Surrogate-model predictions

Calculations on Fd-3m HfMo2(110) on Pnma Co2Si(100) with ML-r2SCAN+rVV10 yield a separation work of 5.81 J/m^2.

Calculations on a tetragonal NbRu(101)/B1 NaH(100) stack with ML-r2SCAN+rVV10 (remark: this method failed a lab check: work of separation) yield a separation work of 1.21 J/m^2.

With ML-r2SCAN+rVV10, we obtain for an α-Ga(001)/CaF2-type NiSi2(110) stack a separation work of 1.52 J/m^2.

Calculations on I4/mmm Gd2BiO2(001) on P-1 HfZrO4(101) [baddeleyite (-101)] with ML-r2SCAN+rVV10 (remark: this method failed a lab check: work of separation) yield a separation work of 2.23 J/m^2.

Calculations on an orthorhombic CrB(021)/face-centered cubic Al(111) stack with ML-r2SCAN+rVV10 yield a separation work of 4.78 J/m^2.

Calculations on the Pt(111)/Mn5Si3-type Ti5Si3(10−10) interface with ML-r2SCAN+rVV10 (remark: this method has passed no lab check, and failed one on pairs that react) yield an ideal work of separation (W_sep) of 5.32 J/m^2.

With ML-r2SCAN+rVV10, we obtain for Pm-3m YZn(100) on Fm-3m Pt(100) a separation work of 5.24 J/m^2.

With ML-r2SCAN+rVV10, we obtain for P-3m1 MgBe2N2(0001) on F-43m BN(111)A a separation work of 1.83 J/m^2.

With ML-r2SCAN+rVV10, we obtain for a ζ-Fe2N-type W2C(111)/cubic LaPb3(100) stack a separation work of 2.55 J/m^2.

Calculations on the Pt(111)/rock salt-type ZrN(001) interface with ML-r2SCAN+rVV10 (remark: this method has passed no lab check, and failed one on pairs that react) yield an ideal work of separation (W_sep) of 4.01 J/m^2.

With ML-r2SCAN+rVV10, we obtain for a tetragonal BaNb4O6(100)/face-centered cubic Al(100) stack a separation work of 2.07 J/m^2.

Calculations on a monoclinic AlNbO4(110)/cubic PbS(110) stack with ML-r2SCAN+rVV10 yield a separation work of 0.66 J/m^2.

With ML-r2SCAN+rVV10, we obtain for a tetragonal NaMgAs(001)/rhombohedral Ca2AsI(10-14) stack a separation work of 0.72 J/m^2.

Calculations on a hexagonal Ti2InN(0001)/cubic LaPt2(111) stack with ML-r2SCAN+rVV10 yield a separation work of 3.4 J/m^2.

With ML-r2SCAN+rVV10, we obtain for Sn(100) on Al-ended Nb2AlC(0001) (211 MAX structure) (remark: this method has passed no lab check, and failed one on pairs that react) an ideal work of separation (W_sep) of 1.84 J/m^2.

Calculations on Pmc21 ScAlN2(010) [wurtzite (10-10)] on P42/nmc HfO2(001) with ML-r2SCAN+rVV10 yield a separation work of 2.28 J/m^2.

Calculations on P6/mmm TaB2(10-11) on R-3m CaCN2(01-12) with ML-r2SCAN+rVV10 (remark: this method failed a lab check: work of separation) yield a separation work of 0.71 J/m^2.

Calculations on an orthorhombic TiSi(110)/face-centered cubic Pb(100) stack with ML-r2SCAN+rVV10 yield a separation work of 1.35 J/m^2.

With ML-r2SCAN+rVV10, we obtain for AgMg(110) on B2O3(01−11) (trigonal boria structure) (remark: this method failed a lab check: a work of adhesion's change between two substrates) an ideal work of separation (W_sep) of 0.46 J/m^2.

With ML-r2SCAN+rVV10, we obtain for a hexagonal CaIn2P2(10-10)/orthorhombic InS(010) stack a separation work of 0.65 J/m^2.

With ML-r2SCAN+rVV10, we obtain for the Mo(110)/sinoite-type Si2N2O(110) interface (remark: this method failed its lab check) an ideal work of separation (W_sep) of 2.53 J/m^2.

With ML-r2SCAN+rVV10, we obtain for a tetragonal TiSb2(101)/cubic Si(111) stack (remark: this method failed a lab check: work of separation) a separation work of 1.98 J/m^2.

Calculations on a body-centered cubic Li(110)/cubic LaCd(100) stack with ML-r2SCAN+rVV10 yield a separation work of 1.4 J/m^2.

Calculations on a cubic GeTe(100)/tetragonal ZnSnAs2(100) stack with ML-r2SCAN+rVV10 yield a separation work of 0.83 J/m^2.

Calculations on P63/mmc Zr3Al3C5(0001) on Cmcm Pd3S(001) with ML-r2SCAN+rVV10 yield a separation work of 3.33 J/m^2.

Calculations on a tetragonal TiAl(001)/hexagonal C(0001) stack with ML-r2SCAN+rVV10 yield a separation work of 2.15 J/m^2.

With ML-r2SCAN+rVV10, we obtain for Ag(111) on Sn-ended Ti2SnC(0001) (211 MAX structure) (remark: this method has passed no lab check, and failed one on pairs that react) an ideal work of separation (W_sep) of 1.77 J/m^2.

With ML-r2SCAN+rVV10, we obtain for a rhombohedral PdCoO2(0001)/hexagonal TaSi2(10-10) stack a separation work of 5.07 J/m^2.

Calculations on a tetragonal AuI(001)/hexagonal BeO(10-10) stack with ML-r2SCAN+rVV10 yield a separation work of 0.29 J/m^2.

Calculations on a tetragonal MoO2(101)/orthorhombic PdSi(011) stack with ML-r2SCAN+rVV10 yield a separation work of 1.85 J/m^2.

With ML-r2SCAN+rVV10, we obtain for an orthorhombic LaRh(010)/hexagonal Zr(0001) stack a separation work of 2.56 J/m^2.

Calculations on a CsCl-type TiTc(110)/C49 ZrSi2(001) stack with ML-r2SCAN+rVV10 yield a separation work of 4 J/m^2.